A fitted model's guesses for real and hypothetical materials:

With ML-r2SCAN+D3, we obtain for amorphous Ga–Ge–S (9 at.% Ga, 8 at.% Ge and 83 at.% S) (remark: a learned potential made the glass) a predicted bandgap without tail states of 1.97 eV. Calculations on Ba₂CrNbO₆ (P6₃/mmc) with ML-r2SCAN yield a shear modulus of elasticity of 92 GPa.